Approximate values from a learned model for possibly hypothetical materials (not first-principles results)

We ran ML-DFT (r2SCAN) on Sc2Hf3N4 (scandium hafnium nitride) (P-3m1) and found that its ρλ figure of merit along the worst transport axis is 27 ×10⁻¹⁶ Ω m².

We ran ML-r²SCAN+rVV10 and HSE06 on ZnMnTeS (R3m) and found that its maximum shear piezoelectric response d_shear is 4 pC/N.

We ran ML-DFT (r2SCAN) on NaTi2N3 (sodium titanium nitride) (Cmc21) and found that its largest phonon band gap is 14 cm^-1.

When Lu6NpS8Br3Cl5 (C2/m) is calculated with ML-r²SCAN+rVV10 shifted to the HSE06 gap, the predicted E_onset − Eg is 0.22 eV.

We ran ML-r²SCAN+U and PBEsol+U on Mn2O3Br (Pnma) and found that its highest polar LO phonon frequency is 723 cm^-1.

We ran ML-DFT (r2SCAN) on Co3Na2As (cobalt sodium arsenide) (Pnma) and found that its net spin moment is 0.00 μB per atom.

When TiCuAuAl intermetallic (F-43m) is calculated with ML-DFT (r2SCAN), the dip position in the reflection spectrum is 510 nm.

We ran ML-r²SCAN shifted to the HSE06 gap on Ga4GdO5 (I4/m) and found that its Abbe coefficient is 10.

When Sr3ScSnF16 (strontium scandium tin fluoride) (P3) is calculated with ML-DFT (r2SCAN), the n_max − n_min is 0.19.

When Li16Mg3BRh3 (I4/mmm) is calculated with ML-DFT (r2SCAN), the imaginary part of the dielectric constant due to interband transitions at 0.75 eV is 47.

When S4AlAs4 (P42/nmc) is calculated with ML-r²SCAN+rVV10, the reflectance at 550 nm is 28 %.

We ran ML-r²SCAN+rVV10 on TiO2(100) (P42/mnm) on an InGaZnO4(11-20) (R3m) substrate and found that its shortest distance across the interface is 1.9 angstrom.

We ran ML-r²SCAN+rVV10 on YbIn(111) (Pm-3m) on a HfO2(111) (Fm-3m) substrate and found that its shortest distance across the interface is 2.2 angstrom.

When Nb3CrMn2 intermetallic (P4/mmm) is calculated with ML-DFT (r2SCAN), the C66 is 63 GPa.

When Bi4SiTeSe2 (Fmm2) is calculated with ML-r²SCAN+rVV10, the C11 is 67 GPa.

We ran ML-r²SCAN+rVV10 on Sc12Sn5Te2As5Se6 (P-3m1) and found that its solar absorptance of an opaque sample is 57 %.